Estimated by a model fitted to DFT

{"formula": "Cmcm TiSi2(010) on Pnma Ca2Sn(001)", "xc": "ML-r2SCAN+rVV10", "remark": "this method failed a lab check: work of separation", "work of separation per unit area [J/m^2]": 1.56}